Estimated by a model fitted to DFT

| Compound | Functional | Remark | Result |
|---|---|---|---|
| cubic AgCl(100) on cubic Na2S(111) | ML-predicted r2SCAN+rVV10 | - | work of interfacial separation 0.6 J/m² |
| Fm-3m Rh(100) on P4/nmm WO3(001) | ML-predicted r2SCAN+rVV10 | this method failed a lab check: work of separation | work of interfacial separation 1.09 J/m² |
| cubic LaS(100) on C15 ScNi2(111) | ML-predicted r2SCAN+rVV10 | - | work of interfacial separation 2.26 J/m² |
| cubic AlP(110) on monoclinic LaNbO4(010) | ML-predicted r2SCAN+rVV10 | - | work of interfacial separation 0.97 J/m² |
| Pm-3m YbIn(111) on Pn-3m Ag2O(110) | ML-predicted r2SCAN+rVV10 | this method failed a lab check: work of separation | work of interfacial separation 3.38 J/m² |
| hexagonal Hf(10-11) on cubic ScAl3(110) | ML-predicted r2SCAN+rVV10 | - | work of interfacial separation 3.36 J/m² |
| Ce(001) on Ti-terminated Ti2AlC(0001) | ML-predicted r2SCAN+rVV10 | this method has passed no lab check, and failed one on pairs that react | work of separation (WoS) 2.94 J/m² |
| cubic TaN(100) on trigonal CaI2(0001) | ML-predicted r2SCAN+rVV10 | this method failed a lab check: work of separation | work of interfacial separation 0.33 J/m² |
| cubic NbO(100) on spinel ZnRh2O4(100) | ML-predicted r2SCAN+rVV10 | this method failed a lab check: work of separation | work of interfacial separation 4.5 J/m² |
| P6422 TaSi2(10-10) on P63/mcm Zr5Ge3(10-10) | ML-predicted r2SCAN+rVV10 | - | work of interfacial separation 3.92 J/m² |
| α-Pt2Si(101) on rhombohedral Sr2NI(0001) | ML-predicted r2SCAN+rVV10 | this method failed a lab check: work of separation | work of interfacial separation 0.45 J/m² |
| Fm-3m YH2(110) on F-43m CdSe(110) | ML-predicted r2SCAN+rVV10 | this method failed a lab check: work of separation | work of interfacial separation 1.13 J/m² |
| P63/m Nb3Se4(11-20) on P-3m1 TiS2(0001) | ML-predicted r2SCAN+rVV10 | this method failed a lab check: work of separation | work of interfacial separation 0.35 J/m² |
| rhombohedral NaYS2(0001) on trigonal CaMg2Sb2(0001) | ML-predicted r2SCAN+rVV10 | - | work of interfacial separation 0.52 J/m² |
| I41md TaAs(103) on Pm-3m YZn(100) | ML-predicted r2SCAN+rVV10 | - | work of interfacial separation 2.79 J/m² |
| α-Pt2Si(101) on monoclinic Te2O5(001) | ML-predicted r2SCAN+rVV10 | this method failed a lab check: work of separation | work of interfacial separation 0.91 J/m² |